These calculated values have been blurred a little, so none is exact

crystal	symmetry	system	functional	remark	result
ZnSe	-	N_Se–V_Se complex [-1], zinc-blende	approximate r2SCAN	-	migration enthalpy (in all three dimensions) 3.02 eV
Al2O3	R-3c	interstitial Ru carrying total charge +2, corundum	approximate r2SCAN	At the highest saddle the closed shell isn't the lowest electronic state	rate-limiting migration barrier (along [0 0 1]) 4.63 eV
zinc-blende InP	-	cadmium substituting for indium paired with a nitrogen atom occupying a phosphorus site	approximate HSE06	-	pair binding energy at total charge -1 -0.09 eV
wurtzite AlN	-	complex of calcium in place of one aluminum atom and interstitial hydrogen	approximate HSE06	-	+1/0 charge-state transition energy above the VBM 0.77 eV
Hf0.5Zr0.5O2 in hafnia's polar orthorhombic form, with Hf and Zr in alternate (001) planes	-	lanthanum replacing a zirconium atom next to titanium replacing a hafnium atom	approximate HSE06	-	binding energy when E_F lies at mid-gap 0.23 eV
TiC	-	Mn substituting Ti and migrating via a Ti vacancy, rock-salt	approximate r2SCAN	The search reached its limit of time before it had tried every likely hop, so a lower path is likelier than usual; The C atoms round a vacancy of Ti can bond to each other in many ways, of which a search meets only some	migration barrier (in all three dimensions) 6.27 eV
polar orthorhombic HfO2	-	complex of substitutional F on the O sublattice and N in place of one O atom	approximate HSE06	-	E(+2/+1) − E_VBM 1.96 eV
beta-Ga2O3	C2/m	Si on Ga's site next to a vacancy of Ga	approximate HSE06	Si_Ga–v_Ga can rearrange into a lower defect; v_Ga can rearrange into a lower defect	equilibrium binding energy at the conduction band's bottom 1.36 eV
crystalline InGaZnO4, with Ga and Zn ordered in rows	-	N on the O sublattice immediately neighbouring Zn occupying one Ga site	approximate HSE06	the host may rearrange around N_O–Zn_Ga(+2); the host may rearrange around N_O(+3); N_O(+3) may not be converged	complex binding energy, N_O(+3) + Zn_Ga(-1) → N_O–Zn_Ga(+2) 1.69 eV
CuAu-I ordered InGaAs2	P-4m2	first-neighbour pair formed by Si substituting for In and a single Ga vacancy, an ordered alloy	approximate HSE06	Si_In–v_Ga(0) may not be converged; Si_In–v_Ga can rearrange into a lower defect; v_Ga can rearrange into a lower defect	binding energy, neutral complex from neutral partners 1.36 eV
silicon	-	Pt on the Si sublattice in the first coordination shell of Sn on the Si sublattice	approximate HSE06	-	binding energy (positive if they attract) (Pt_Si(0) + Sn_Si(0) → Pt_Si–Sn_Si(0)) 0.5 eV
bixbyite In2O3	Ia-3	nearest-neighbor pair of a Sn atom occupying an In site and Mo in place of one In atom	approximate HSE06	-	charge-neutral pair binding energy -0.13 eV